Estimated by a model fitted to DFT

Crystal & Symmetry & Case & Functional & Result \\
\hline
diamond cubic Si & Fd-3m & nearest-neighbor pair of Bi replacing a Si atom and Ag on the Si site & ML-predicted HSE06 & binding energy associated with Ag_Si(-1) + Bi_Si(0) → Ag_Si–Bi_Si(-1) 1.21 eV \\
anatase TiO2 & - & complex of Ge replacing a Ti atom and a Cl interstitial & estimated HSE06 & complex binding energy for total charge 0 0.12 eV \\
germanium & - & nearest-neighbour configuration of a single N atom replacing Ge and one Bi atom in place of a host Ge atom & ML-estimated HSE06 & association energy for Bi_Ge(+1) + N_Ge(-1) → Bi_Ge–N_Ge(0) 1.32 eV \\
monoclinic HfO2 & P21/c & Ba on Hf's site next to Si on O's site & ML-HSE06 & neutral binding energy 5.2 eV \\
bixbyite In2O3 & - & As substituting for In and Ta at a site normally held by In side by side & estimated HSE06 & equilibrium binding energy at mid-gap -0.91 eV \\
β-Si3N4 & - & nearest-neighbor pair of scandium substituting for silicon and an oxygen atom occupying a nitrogen site & estimated HSE06 & energy gain upon O_N(-3) + Sc_Si(-1) → O_N–Sc_Si(-4) -1 eV \\
bulk hexagonal BN & - & nearest-neighbour pair of the Hf_B substitutional defect and B occupying one N site & ML-predicted HSE06 & binding energy for E_F pinned at the conduction band's bottom 1.05 eV \\
wurtzite GaN & P63mc & Ge_Ga-Hf_Ga pair & ML-predicted HSE06 & association energy for Ge_Ga(+1) + Hf_Ga(+1) + 2 e⁻ → Ge_Ga–Hf_Ga(0) -0.43 eV \\
α-Al2O3 & - & Sr_Al substitutional defect in the first coordination shell of substitutional Fe on the Al site & estimated HSE06 & association energy for Fe_Al(0) + Sr_Al(0) → Fe_Al–Sr_Al(0) 0.94 eV \\
monoclinic ZrO2 & P21/c & substitutional As on the Zr site paired with a single Y atom replacing Zr at nearest-neighbour distance & ML-estimated HSE06 & binding energy of the pair in charge state 0 0.48 eV \\
4H-SiC & - & substitutional Be on the C site next to a single As atom replacing Si & ML-HSE06 & binding energy of the -1 complex 1.91 eV \\
fluorite CeO2 & - & P_Ce-Cu_i complex & surrogate HSE06 & binding energy (attraction positive) for P_Ce(+2) + Cu_i(+2) → P_Ce–Cu_i(+4) 0.65 eV \\
wurtzite ZnO & P63mc & Be on Zn's site next to Hf on Zn's site & estimated HSE06 & neutral-state association energy 0.16 eV \\
HfZrO4 & Pc & 1NN complex of Li on the Hf sublattice with substitutional Na on the Hf site, an ordered alloy & ML-estimated HSE06 & binding energy (positive if they attract) (Li_Hf(-1) + Na_Hf(-3) → Li_Hf–Na_Hf(-4)) 0.5 eV \\
hexagonal La2O3 & P-3m1 & Cu_La-Ni_La complex & surrogate HSE06 & pair binding energy (Cu_La(0) + Ni_La(+1) → Cu_La–Ni_La(+1)) 0.76 eV \\
litharge-type SnO & - & Be at an interstitial site paired with an interstitial Be atom at nearest-neighbour distance & estimated HSE06 & charge-conserving binding energy for Be_i(+2) + Be_i(+2) + 2 e⁻ → Be_i–Be_i(+2) -0.31 eV \\
zinc-blende AlAs & F-43m & complex of Ca replacing an Al atom and a V_Al vacancy & surrogate HSE06 & equilibrium binding energy at the conduction band's bottom -0.7 eV \\
wurtzite AlN & - & calcium at an aluminum site next to substitutional scandium on the aluminum sublattice & ML-HSE06 & binding energy (positive if they attract) (between neutral defects) 0.01 eV \\
α-quartz SiO2 & P3221 & Zn on the Si site beside a Ba atom occupying a Si site & surrogate HSE06 & binding energy (positive if they attract) (Fermi level at mid-gap) -0.62 eV \\
2H-MoS2 & P63/mmc & Ti on Mo's site next to interstitial O & ML-estimated HSE06 & binding energy (positive if they attract) (Ti_Mo(-1) + O_i(0) → Ti_Mo–O_i(-1)) 0.28 eV \\
rhombohedral LaAlO3 & - & Ga on Al's site next to interstitial Fe & ML-predicted HSE06 & fixed-charge binding energy (q = +1) 0.09 eV \\
zinc-blende InP & - & P vacancy and one B atom in place of a host In atom on neighbouring sites & ML-predicted HSE06 & binding energy (positive if they attract) (B_In(0) + v_P(+3) → B_In–v_P(+3)) 0.45 eV \\
monoclinic Ga2O3 & - & nearest-neighbor pair of a Ga interstitial and a Ti atom occupying a Ga site & ML-HSE06 & binding energy (positive if they attract) (Ti_Ga(0) + Ga_i(+3) → Ti_Ga–Ga_i(+3)) 0.41 eV \\
rutile GeO2 & P42/mnm & Al at a Ge site next to Lu substituting for Ge & ML-predicted HSE06 & fixed-charge binding energy (q = 0) 0.85 eV \\